Machine-learning estimates, not calculations

Calculations on hcp Tl (10-10) deposited on rhombohedral Ni3C (11-23) with ML-predicted r2SCAN+rVV10 yield a work of separation of 2.1 J m⁻².
Calculations on rutile IrO2 (110) deposited on rhombohedral Y6WO12 (01-12) with ML-predicted r2SCAN+rVV10 (remark: this method failed a lab check: work of separation) yield a work of separation of 1.9 J m⁻².
With ML-predicted r2SCAN+rVV10, we obtain for α-V3S (110) deposited on orthorhombic VB (010) a work of separation of 4.1 J m⁻².
Calculations on orthorhombic CaZrO3 (010) deposited on cubic KMgF3 (100) with ML-predicted r2SCAN+rVV10 yield a work of separation of 2 J m⁻².
Calculations on Pa-3 PdSb2(111) on P6/mmm MgB2(10-11) with ML-predicted r2SCAN+rVV10 yield a work of separation of 2.2 J m⁻².
With ML-predicted r2SCAN+rVV10, we obtain for P-62m Yb3Si5(10-11) on Fm-3m SrCl2(110) (remark: this method failed a lab check: work of separation) a work of separation of 0.8 J m⁻².
Calculations on tetragonal NbAs (103) deposited on trigonal SiTe2 (10-10) with ML-predicted r2SCAN+rVV10 yield a work of separation of 0.9 J m⁻².
Calculations on Fm-3m Co2MnSi(110) on Cmcm ZrGe2(010) with ML-predicted r2SCAN+rVV10 yield a work of separation of 3.3 J m⁻².
Calculations on hexagonal Be (10-11) deposited on cubic LaMg (100) with ML-predicted r2SCAN+rVV10 yield a work of separation of 2.6 J m⁻².
Calculations on Cmcm NiB(110) on P-4m2 Ga2AsP(001) [zincblende (100)] with ML-predicted r2SCAN+rVV10 (remark: this method failed a lab check: work of separation) yield a work of separation of 2 J m⁻².
With ML-predicted r2SCAN+rVV10, we obtain for cubic TaC (100) deposited on β′-TaRu (101) a work of separation of 3.6 J m⁻².
Calculations on Pbcn Mo2C(101) on P-6m2 InSe(0001) with ML-predicted r2SCAN+rVV10 (remark: this method failed a lab check: work of separation) yield a work of separation of 1.5 J m⁻².
Calculations on hexagonal ZrB2 (0001) deposited on cubic BP (111)B with ML-predicted r2SCAN+rVV10 (remark: this method failed a lab check: work of separation) yield a work of separation of 4.1 J m⁻².
With ML-predicted r2SCAN+rVV10, we obtain for Re (0001) deposited on B-terminated HfB2 (0001) (aluminium diboride structure) (remark: this method has passed no lab check, and failed one on pairs that react) a work of separation of 5.6 J m⁻².
With ML-predicted r2SCAN+rVV10, we obtain for tetragonal ZrH2 (101) deposited on 2H-AgAlO2 (10-10) (remark: this method failed a lab check: work of separation) a work of separation of 1.6 J m⁻².
Calculations on TiSi2 (001) (Fddd) deposited on hexagonal PdTe (0001) with ML-predicted r2SCAN+rVV10 yield a work of separation of 3 J m⁻².
Calculations on Na (110) deposited on SiO2 (111) (α-cristobalite structure) with ML-predicted r2SCAN+rVV10 (remark: this method failed a lab check: a work of adhesion's change between two substrates) yield a work of separation of 1.1 J m⁻².
Calculations on tetragonal TaMoN (001) deposited on B2 TiTc (100) with ML-predicted r2SCAN+rVV10 yield a work of separation of 5 J m⁻².
With ML-predicted r2SCAN+rVV10, we obtain for fcc Ac (111) deposited on tetragonal KN3 (100) (remark: this method failed a lab check: work of separation) a work of separation of 0.6 J m⁻².
Calculations on P21/c As2S3(010) on Cmc21 Ge2ON2(100) with ML-predicted r2SCAN+rVV10 yield a work of separation of 1 J m⁻².
Calculations on α-Pt2Si (101) deposited on α-SrBr2 (100) with ML-predicted r2SCAN+rVV10 (remark: this method failed a lab check: work of separation) yield a work of separation of 0.8 J m⁻².
Calculations on trigonal NiTe2 (0001) deposited on hexagonal Cr2AlC (0001) with ML-predicted r2SCAN+rVV10 yield a work of separation of 2.7 J m⁻².
With ML-predicted r2SCAN+rVV10, we obtain for Pnma Pd3B(110) on F-43m InSb(100) (remark: this method failed a lab check: work of separation) a work of separation of 2 J m⁻².
With ML-predicted r2SCAN+rVV10, we obtain for I41/amd MoB(001) on P21/c Co2Al9(001) a work of separation of 4 J m⁻².